We used a machine-learned model to estimate what the named method would give for every value below; these are not calculations or measurements. Some random noise has been added.

The value we adopt for the ML-r2SCAN+rVV10 relaxed separation energy per unit area of indium (101) in contact with N-terminated ditantalum nitride (-12-11) (ε-Fe2N structure) across an interface containing Si at 0.82 monolayer coverage (remark: this method has passed no lab check, and failed one on pairs that react) is 1.2 J/m^2.
For reference, the ML-r2SCAN relaxed adhesion energy (work per area to split the interface, minimized over which surface keeps the impurity) for lithium (110) deposited over 5.9 atoms of N per square nanometre on TaN-terminated ditantalum nitride (-12-11) (ε-Fe2N structure) (remark: not checked against measurements) is 1.7 J/m^2.
With ML-r2SCAN, the relaxed film-substrate work of separation for the interface between tin (100) and Hf-terminated strontium hafnate (101) (orthorhombic perovskite structure) containing 6.0 atoms of O per square nanometre (remark: not checked against measurements) is 1.1 J/m^2.
What does ML-r2SCAN give for the interfacial work of separation (both surfaces relaxed, impurity retained by the one that binds it more strongly) of copper (111) on Ti-terminated Ti2SC (0001) (211 MAX structure) with S at 1/4 monolayer coverage trapped beneath the film (remark: not checked against measurements)? 1.1 J/m^2.
The predicted impurity-modified work of separation for an interface holding O at 12.3 atoms per nm² between platinum (111) and Ga-terminated Ti2GaC (0001) (211 MAX structure) (remark: not checked against measurements), using ML-r2SCAN, is 0.5 J/m^2.
This section concerns tin (100)/Si-terminated titanium silicon carbide (0001) (312 MAX structure) with 2.1 atoms/nm² of Al between film and substrate (remark: not checked against measurements), whose work of separation after relaxation in ML-r2SCAN is 0.8 J/m^2.
For chromium (110)/TaN-terminated tantalum nitride (11-21) (ε-TaN structure) with 1/4 ML of Al between film and substrate (remark: not checked against measurements), ML-r2SCAN gives the work of separation as 3.5 J/m^2.
Density functional theory with ML-r2SCAN+rVV10 puts the interfacial work of separation for tantalum pentoxide (100) (B-type pentoxide structure) coated with tin (100), with 1.2e15 C atoms per square centimetre at the boundary (remark: this method failed a lab check: a work of adhesion's change between two substrates) at 0.6 J/m^2.
